Surrogate-model predictions

ML-r2SCAN+rVV10 predicts that BaAg5(10-10) grown on Mg2SiO4(100) (remark: this method failed a lab check: work of separation) has a work of separation of 1.51 J m⁻².
ML-r2SCAN+rVV10 predicts that Ti3SiC2(0001) grown on ScSb(100) has a work of separation of 2.75 J m⁻².
ML-r2SCAN+rVV10 predicts that Pmmn CuTe(001) on I4/m Nb5Se4(100) has a work of separation of 0.18 J m⁻².
ML-r2SCAN+rVV10 predicts that Y2BiO2(001) grown on CaF2(111) (remark: this method failed a lab check: work of separation) has a work of separation of 0.71 J m⁻².
ML-r2SCAN+rVV10 predicts that B13C2(0001) grown on BiTaO4(100) (remark: this method failed a lab check: work of separation) has a work of separation of 2.76 J m⁻².
ML-r2SCAN+rVV10 gives Pm-3m RbAu(110) on P3221 SiO2(10-11) a work of separation of 1.51 J m⁻².
ML-r2SCAN+rVV10 predicts that P63/mcm Ti5Si3(10-10) on P6/mmm ZrB2(10-11) has a work of separation of 4.1 J m⁻².
ML-r2SCAN+rVV10 gives BaCl2(001) grown on TlErS2(0001) a work of separation of 0.21 J m⁻².
ML-r2SCAN+rVV10 gives HoMg(110) grown on ZnSiN2(010) (remark: this method failed a lab check: work of separation) a work of separation of 2.67 J m⁻².
ML-r2SCAN+rVV10 gives Cu(100) grown on FePd(001) a work of separation of 3.2 J m⁻².
ML-r2SCAN+rVV10 gives LaMg(100) grown on Ag(100) a work of separation of 2.07 J m⁻².
ML-r2SCAN+rVV10 gives P6/mmm ThIr5(10-10) on Pm-3m LaZn(110) a work of separation of 4.1 J m⁻².